All results below come from a machine-learned surrogate that estimates what the named method would give; none is a calculation or measurement. Some random noise has been added.

The surrogate HSE06 hybrid DFT prediction for the complex binding energy for neutral defects (positive = bound) of Si on Cu's site next to Si on Cu's site in Cu2O (Pn-3m) is 1.41 eV.
Within the surrogate r2SCAN meta-GGA approximation, the segregation energy per atom (most stable interface position minus a position inside the semiconductor) for the Zn-on-Si substitution at the boundary between Si(110) and a film of TaGe2 (remark: an idealized interface) takes the value -1.85 eV.
For the Be_Si substitutional defect at the junction of Ni2Si and SiGe(110) (remark: an idealized interface), the surrogate r2SCAN meta-GGA segregation energy (dopant energy at the best interface site minus that inside the semiconductor) is about -1.53 eV.
Estimated relaxed separation work (lower of the values for leaving the impurity on the film or on the substrate) for the Ir(111)/ZnGa2O4(001) (spinel type) junction incorporating C impurities at 5.8e14 cm⁻² (remark: this method failed a lab check: a work of adhesion's change between two substrates) (surrogate r²SCAN+rVV10): 0.9 J/m^2.
Evaluating the relaxed work of separation for the Ni(111)/MgGa2O4(001) (spinel type) interface after the addition of F at a coverage of 2/3 ML (remark: not checked against measurements) with surrogate r2SCAN meta-GGA gives 0.4 J/m^2.
Based on surrogate HSE06 hybrid DFT, the pair binding energy for neutral defects (> 0 is attractive) for Sb on Si's site next to interstitial Nb in 3C-SiC (F-43m) is estimated at 0.1 eV.
The entry for a vacancy of Ge next to Au on Ge's site in zinc-blende SiGe (F-43m, an ordered alloy) records the surrogate HSE06 hybrid DFT pair binding energy for neutral defects (isolated defects minus complex) as 1.2 eV.
Method: surrogate HSE06 hybrid DFT; property: binding energy (positive if they attract) (between neutral defects); structure: Pd_{Ti}-V_{O} in rutile (titanium dioxide); value: 3.6 eV.
System: the Hf–N complex (Hf_{i}–N_{i}) in zinc blende ZnS; functional: surrogate HSE06 hybrid DFT; binding energy E_b for neutral defects (energy cost of separating the pair): about 5.5 eV.
The short answer is that the surrogate r2SCAN meta-GGA solute segregation energy (energy with the dopant at its preferred interface site less that with it in the semiconductor) for substitutional B on the Si site where CoSi meets Si(110) (remark: an idealized interface) is about -0.6 eV.
The surrogate r2SCAN meta-GGA value of the interfacial work of separation for RuAl(110) on Hf-terminated SrHfO3(101) (orthorhombic perovskite type) with a sheet density of 5.3e14 Si atoms per cm² trapped beneath the film (remark: not checked against measurements) is 1.5 J/m^2.
Surrogate r2SCAN meta-GGA puts the energy of segregation (dopant at the optimal interface site minus dopant in the semiconductor) for an interface between ZrAg and Ge(100) containing an interstitial Pd atom (remark: an idealized interface) at about -2.2 eV.
The surrogate HSE06 hybrid DFT number for the binding energy (positive if they attract) (between neutral defects) of a nitrogen–manganese defect pair (N_O–Mn_i) in ferroelectric orthorhombic HfO2 is 3.9 eV.
If surrogate HSE06 hybrid DFT is used for Pd on Al's site next to interstitial Ni in wurtzite AlN (P63mc), the resulting binding energy (positive if they attract) (between neutral defects) is about 2.83 eV.
